MnCa5Te6 (Pmmm) by ML-r2SCAN+rVV10 => electron band mass 0.50 m₀
K2Pb2Ge2O7 (P-3m1) by ML-r2SCAN meta-GGA => electron band mass 0.59 m₀